Estimates, from a fitted model

Each compound, then its ML-estimated high-frequency dielectric constant
Cr2InI9: 6.1
Lu0.69Nd0.31VO4: 3.96
IrI4: 7.2
MnNb2Pb3O9: 6.0
Sr2GeTe2S2: 6.1
PbZr0.24Ti0.76O3: 5.8
Au2S3 (Pbcn, No. 60): 9.6
O11Ru2Se2: 6.4